Estimated by a model fitted to DFT

ML-predicted r²SCAN+rVV10 gives RbTbS2(10-14) (R-3m) grown on RbTmO2(10-14) (R-3m) a work of separation W_sep of 0.7 J/m².
ML-predicted r²SCAN+rVV10 predicts that Nb4N5(001) (I4/m) grown on Th(100) (Fm-3m) has a work of separation W_sep of 3.1 J/m².
ML-predicted r²SCAN+rVV10 predicts that Ca(110) (Fm-3m) grown on MoN(10-10) (P6_3mc) has a work of separation W_sep of 2.2 J/m².
ML-predicted r²SCAN+rVV10 gives LaMg3(110) (Fm-3m) grown on V3B4(001) (Immm) a work of separation W_sep of 2.9 J/m².
ML-predicted r²SCAN+rVV10 gives P4/mmm PdHg(101) on P-3m1 Ni2In3(01-11) a work of separation W_sep of 1.9 J/m².
ML-predicted r²SCAN+rVV10 predicts that BN(0001) (P6_3/mmc) grown on Ba4As2O(001) (I4/mmm) has a work of separation W_sep of 0.3 J/m².
ML-predicted r²SCAN+rVV10 predicts that Ti8C5(0001) (R-3m) grown on Ti3AlC2(0001) (P6_3/mmc) has a work of separation W_sep of 5.4 J/m².
ML-predicted r²SCAN+rVV10 predicts that the IrO2(110)–Ce(111) interface (remark: this method has passed no lab check, and failed one on pairs that react) has a work of separation W_sep of 5.3 J/m².